Learned estimates of DFT results for materials that may not exist (not first-principles results):

ML-DFT (r2SCAN) run on Hf2Ta25Ti3Mo20 (I4/mmm) finished: interband part of Im ε(ω) at a photon energy of 0.75 eV = 52
ML-DFT (r2SCAN) run on Fe₉Te₃IrPd₂₄ (P4/mmm) finished: interband part of Im ε(ω) at a photon energy of 0.75 eV = 53
ML-DFT (r2SCAN) run on YHf2TiRu4 (R-3m) finished: interband part of Im ε(ω) at a photon energy of 0.75 eV = 16
ML-DFT (r2SCAN) run on MgPt₄Zn₂Sn (R3̄m) finished: interband part of Im ε(ω) at a photon energy of 0.75 eV = 34
ML-DFT (r2SCAN) run on La₂Ge₃Ga (Fmmm) finished: interband part of Im ε(ω) at a photon energy of 0.75 eV = 50
ML-DFT (r2SCAN) run on Cu3BiPd3PtAu (I4/mmm) finished: interband part of Im ε(ω) at a photon energy of 0.75 eV = 58
ML-DFT (r2SCAN) run on La₂Zn₂Sn₃ (Cmcm) finished: interband part of Im ε(ω) at a photon energy of 0.75 eV = 46
ML-DFT (r2SCAN) run on Ag₉O₈ (Fm3̄m) finished: interband part of Im ε(ω) at a photon energy of 0.75 eV = 13
ML-DFT (r2SCAN) run on Ti₅Ir₄Cu (P4/mmm) finished: interband part of Im ε(ω) at a photon energy of 0.75 eV = 41
ML-DFT (r2SCAN) run on Sr₂CrMg₈ (P4/mmm) finished: interband part of Im ε(ω) at a photon energy of 0.75 eV = 56
ML-DFT (r2SCAN) run on InPtGe (F4̄3m) finished: interband part of Im ε(ω) at a photon energy of 0.75 eV = 29
ML-DFT (r2SCAN) run on Ca₅Pd₅Mg₂ (C2/m) finished: interband part of Im ε(ω) at a photon energy of 0.75 eV = 49